According to ML-r2SCAN+rVV10, F6PdSr in R-3m has an effective mass of holes of 3.7 m_e. At the ML-DFT (r2SCAN) level, La0.43Zr0.35Al0.22O0.98N0.46 glass (remark: a learned potential made the glass) shows a low-frequency dielectric constant of 23.3. At the ML-DFT (r2SCAN) level, SiO2–Ta2O5–La2O3 glass (76.5 mol% SiO2, 12.3 mol% Ta2O5, 11.1 mol% La2O3) (remark: a learned potential made the glass) shows an estimated electronic gap counting tail states of 4.13 eV. According to ML-DFT (r2SCAN), the TiNi2Ga/ZnTe(110) interface has an interfacial energy of 0.82 J/m². At the ML-DFT (r2SCAN) level, a (0001) slab of GaLiN2Zn in P6_3mc shows a VBM depth below vacuum of 3.52 eV. According to ML-hybrid DFT (HSE06), Ag14Cd2Te9 in P-1 has an estimated bandgap of 0.48 eV. According to ML-r2SCAN+rVV10, orthorhombic CaTiO3(010) on a rock-salt MgO(100) substrate (remark: this method failed a lab check) has a work of separation of 2.14 J/m². According to ML-r2SCAN+rVV10 with HSE06 band edges, ML GaS on an Al(111) electrode (remark: this method failed a lab check) has a Schottky barrier height for electrons of 0.62 eV. At the ML-r2SCAN+rVV10 level, a (0001) slab of Au3Pt3Te8 in R-3m shows a surface formation energy of 0.37 J/m². According to ML-r2SCAN+rVV10, K9Sb7Sc6Se24 in C2/m has a bulk modulus B0 of 37.7 GPa. At the ML-r2SCAN+rVV10 with HSE06 band edges level, perovskite GdGaO3(110) contacted by CsCl-type PrCd(100) (remark: this method failed a lab check; 4f levels left out) shows a Schottky barrier height for electrons of 1.68 eV. According to ML-r2SCAN+rVV10, ML MoSe2 on a Ti3C2Cl2 electrode has a rigid work of separation of 0.28 J/m². According to ML-DFT (r2SCAN), LaY2Al in P4/mmm has a formation energy of -0.21 eV/atom. According to ML-r2SCAN with HSE06 band edges, a substitutional Cl impurity at the Se site (ClSe) in Rh2Se4Zn in Fd-3m (remark: further charges may be stable) has an E(0/-1) - E_VBM of 1.29 eV. According to ML-DFT (r2SCAN), a (101) slab of AlFe in P4/mmm has a surface formation energy of 1.76 J/m². According to ML-DFT (r2SCAN), Ge12Sb36Se9S43 glass (at.%) (remark: a learned potential made the glass) has a low-frequency dielectric constant of 17.8.